Estimated by a model fitted to DFT

{"formula": "cubic CoAl(110)/orthorhombic LaYO3(001)", "xc": "ML-estimated r²SCAN+rVV10", "remark": "this method failed a lab check: work of separation", "work of separation [J m-2]": 1.53}
{"formula": "P63/mmc AuSn(10-10) on Pmc21 AlInN2(010) [wurtzite (10-10)]", "xc": "ML-estimated r²SCAN+rVV10", "remark": "this method failed a lab check: work of separation", "work of separation [J m-2]": 1.86}
{"formula": "rhombohedral Ge4As2Te7(0001)/monoclinic ZrS3(001)", "xc": "ML-estimated r²SCAN+rVV10", "work of separation [J m-2]": 0.31}
{"formula": "R-3m SrSn2As2(0001) on P63/mmc Al5C3N(0001)", "xc": "ML-estimated r²SCAN+rVV10", "remark": "this method failed a lab check: work of separation", "work of separation [J m-2]": 0.38}
{"formula": "tetragonal Zr2Ni(211)/L12 Ni3Si(110)", "xc": "ML-estimated r²SCAN+rVV10", "work of separation [J m-2]": 4.84}
{"formula": "Ce(001) on B-ended W2B(001) (CuAl2 structure)", "xc": "ML-estimated r²SCAN+rVV10", "remark": "this method has passed no lab check, and failed one on pairs that react", "work of separation [J m-2]": 3.69}
{"formula": "cubic CoAl(110)/hexagonal CdSe(10-10)", "xc": "ML-estimated r²SCAN+rVV10", "remark": "this method failed a lab check: work of separation", "work of separation [J m-2]": 1.2}
{"formula": "hexagonal ZnS(10-10) [4H polytype]/cubic Xe(111)", "xc": "ML-estimated r²SCAN+rVV10", "work of separation [J m-2]": 0.19}